amorphous boron aluminum strontium oxide (Al/(B+Al+Sr) = 0.26, Sr/(B+Al+Sr) = 0.23) / ML-r2SCAN+rVV10 (remark: a learned potential made the glass) / formation energy per atom (E_form) -2.95 eV/atom
amorphous Te-Ge-Si (27 at.% Ge and 27 at.% Si, balance Te) / ML-r2SCAN+rVV10 (remark: a learned potential made the glass) / formation energy per atom (E_form) 0.08 eV/atom
amorphous silicon lanthanum magnesium oxide (La/(Si+La+Mg) = 0.32, Mg/(Si+La+Mg) = 0.25) / ML-r2SCAN+rVV10 (remark: a learned potential made the glass) / formation energy per atom (E_form) -3.29 eV/atom
amorphous Pt55Hf29C16 oxide / ML-r2SCAN+rVV10 (remark: a learned potential made the glass) / formation energy per atom (E_form) -2.12 eV/atom
amorphous In-Ge-Si (32 at.% Ge and 30 at.% Si, balance In) / ML-r2SCAN+rVV10 (remark: a learned potential made the glass) / formation energy per atom (E_form) 0.09 eV/atom
amorphous Si51B42Y7 oxynitride with 18% N / ML-r2SCAN+rVV10 (remark: a learned potential made the glass) / formation energy per atom (E_form) -2.48 eV/atom
amorphous C:H (35 at.% H, 1.595 g/cm3) / ML-r2SCAN+rVV10 (remark: a learned potential made the glass) / formation energy per atom (E_form) 0.19 eV/atom
amorphous Se-Te-In (45 at.% Te and 8 at.% In, balance Se) / ML-r2SCAN+rVV10 (remark: a learned potential made the glass) / formation energy per atom (E_form) -0.02 eV/atom
amorphous bismuth lead oxide (Pb/(Bi+Pb) = 0.46) / ML-r2SCAN+rVV10 (remark: a learned potential made the glass) / formation energy per atom (E_form) -1.22 eV/atom
amorphous S-As-Se-Ge (27 at.% As, 17 at.% Se and 16 at.% Ge, balance S) / ML-r2SCAN+rVV10 (remark: a learned potential made the glass) / formation energy per atom (E_form) -0.14 eV/atom
amorphous IGTO (Sn:In:Ga = 81:13:6) / ML-r2SCAN+rVV10 (remark: a learned potential made the glass) / formation energy per atom (E_form) -1.75 eV/atom
amorphous GeAlBON (27.6 at.% Ge, 8.3 at.% Al, 3.5 at.% B, 35.7 at.% O and 24.8 at.% N) / ML-r2SCAN+rVV10 (remark: a learned potential made the glass) / formation energy per atom (E_form) -1.40 eV/atom
amorphous zinc bismuth titanium zirconium oxide (Bi/(Zn+Bi+Ti+Zr) = 0.35, Ti/(Zn+Bi+Ti+Zr) = 0.2, Zr/(Zn+Bi+Ti+Zr) = 0.09) / ML-r2SCAN+rVV10 (remark: a learned potential made the glass) / formation energy per atom (E_form) -2.11 eV/atom
amorphous S-As-Te (30 at.% As and 13 at.% Te, balance S) / ML-r2SCAN+rVV10 (remark: a learned potential made the glass) / formation energy per atom (E_form) 0.00 eV/atom
amorphous AlHfZrSiON (12.2 at.% Al, 12.2 at.% Hf, 9.6 at.% Zr, 4.2 at.% Si, 44.5 at.% O and 17.3 at.% N) / ML-r2SCAN+rVV10 (remark: a learned potential made the glass) / formation energy per atom (E_form) -2.88 eV/atom
amorphous W-Ni-P (33 at.% Ni and 10 at.% P, balance W) / ML-r²SCAN (remark: a learned potential made the glass) / formation energy per atom (E_form) 0.14 eV/atom